Estimates, from a fitted model

For each compound: ML-estimated thermal conductivity [W m⁻¹ K⁻¹]; ML-estimated Debye temperature [K]; ML-estimated mean atomic volume [Å³]; ML-estimated formation enthalpy [eV/atom]; ML-estimated volume modulus [GPa]
FeAl2S4 (Fd-3m): 2.48 413 18.43 -1.1 85
BaSc₄Ga₆Se₆S₁₀: 1.30 262 23.5 -1.4 43.4
La3DyGa3HO10: 1.91 399 13.34 -3.0 131
BaAl₄Te₇ (Pc): 0.72 184 32.6 -0.9 25.4
CsPbHgO₃F: 1.00 166 18.97 -1.3 51
RbCo₂Br₅: 0.91 134 29.2 -1.0 13.9
AuCoSb₂: 24.8 222 19.76 -0.17 98
K₃VSe₄ (I4̄3m): 0.85 157 31.0 -1.1 18.2
Rb₂Ga₂S₅: 1.27 205 26.9 -1.2 23.1
Hg0.39Mg0.61Se: 0.92 191 26.6 -0.9 48.1
MgZnGe₂O₆: 5.1 516 10.88 -2.2 130
AlCuF₅: 3.63 458 11.31 -3.0 44.5
Zn₀.₇₅Be₀.₂₅Se: 5.7 304 21.2 -0.9 72
LaCrSeO: 3.74 274 18.95 -2.3 76
Li₀.₉₆Ag₀.₀₄InSe₂: 3.36 220 25.6 -1.0 36.1
CdSiN₂: 14.3 556 11.79 -0.72 185